At the ML-DFT-HSE06 level, a Ta-on-Y antisite (TaY) in TaY6O12 (space group R-3) (remark: further charges may be stable) shows a trap level Et − Ev (0/-) of 2.2 eV.

According to ML-r²SCAN+rVV10 with HSE06 band edges, a hexagonal Ti(0001) contact on α-BaCu2S2(100) (remark: this method failed a lab check) has an electron barrier height of 0.9 eV.